## cubic B1 Hf1 Mn3 Po1(100) [Pm-3m]
ML-DFT (r2SCAN) results
work function φ: 3.81 eV

## Ca3PuRe2N8 [P-3m1]
ML-DFT (r2SCAN) results
ΔHf: -0.96 eV per atom

## orthorhombic Ca1 Co1 Ga4 [Pmma]
ML-DFT (r2SCAN) results
G-modulus: 52 GPa

## MgCuO2 [P4/mmm], neutral Mg vacancy, Mg-rich
ML-DFT (r2SCAN) results
ΔEf: 6.23 eV

## tetragonal Au3 Cu4 Pt1(001) [I4/mmm]
ML-DFT (r2SCAN) results
work function φ: 4.86 eV

## hexagonal Fr6 Na7(10-10) [P6_3/mmc]
ML-r²SCAN+rVV10 results
work function φ: 2.18 eV

## amorphous indium tungsten boron oxide (W/(In+W+B) = 0.11, B/(In+W+B) = 0.05)
ML-r²SCAN with HSE06's shift results
remark: a learned potential made the glass; this method failed a lab check
predicted Tauc gap: 2.88 eV

## tetragonal H4 I5 In4 N1 [P-4]
ML-r²SCAN+rVV10 results
G-modulus: 6.5 GPa

## Ta3Hf4 [I4/mmm], (001) surface
ML-DFT (r2SCAN) results
γ_surf: 1.67 J/m^2

## monoclinic As3 Nb1 P3 Ta1 [C2/m]
ML-DFT (r2SCAN) results
G-modulus: 82 GPa

## trigonal In2 Mn1 Rh3 [P-3m1]
ML-DFT (r2SCAN) results
predicted band-gap energy: 0.00 eV

## orthorhombic Np3 Pt12 Si1 Ti1 V11 [Ima2]
ML-r²SCAN, from the Fermi surface results
average unscreened plasma frequency: 1.64 eV

## amorphous Si–As–Se–S (3 at.% Si, 7 at.% As, 28 at.% Se and 62 at.% S)
an ML model of a learned potential results
ρ_mass: 2.70 g cm⁻³

## monoclinic Hf1 Ho1 I1 O3(001) [C2/m]
ML-r²SCAN+rVV10 results
remark: 4f levels left out
E_vac − E_VBM: 6.77 eV

## monoclinic Hf2 K1 Na1 Rb2 Se6 [C2/m]
ML-r²SCAN and r²SCAN+rVV10 results
static εr: 13.8

## Cs2NpO2Br4 [C2/m]
ML-r²SCAN and r²SCAN+rVV10 results
electronic part of the relative permittivity (εel): 3.11